Surrogate-model predictions for materials that may not exist:

- amorphous Al<sub>2</sub>O<sub>3</sub>–SiO<sub>2</sub>–Y<sub>2</sub>O<sub>3</sub> (33.3 mol% Al<sub>2</sub>O<sub>3</sub>, 51.9 mol% SiO<sub>2</sub>, 14.8 mol% Y<sub>2</sub>O<sub>3</sub>): ML-r²SCAN (remark: a learned potential made the glass) static dielectric constant 8.4
- Ta<sub>4</sub>CN<sub>3</sub> in Fdd2, no. 43: ML-GGA-PBEsol resistivity at 300 K 22.3 μΩ cm
- R-3c LaAlO3(01-12) on Fm-3m SrSe(100): ML-r²SCAN+rVV10 with HSE06 band edges valence offset (film less substrate) -1.23 eV
- BaCaTa<sub>3</sub>Ge<sub>3</sub>(010) surface in Cm, no. 8: ML-r²SCAN work function 3.06 eV
- Ti<sub>3</sub>GaC(100) surface in Pm-3m, no. 221: ML-r²SCAN adsorption energy of F by r2SCAN -2.59 eV
- Ba4La3C5 in C2/m: ML-r²SCAN plasma frequency 1.59 eV
- Cu<sub>4</sub>(SO<sub>4</sub>)Te in P2<sub>1</sub>3, no. 198: ML-r²SCAN+rVV10 hole mass 6.8 m_e
- B<sub>22</sub>P<sub>3</sub>S<sub>4</sub> in P-3m1, no. 164, v<sub>B</sub> migration, ion charge: 1, path: the easiest: ML-r²SCAN on a learned potential's paths migration barrier 1.89 eV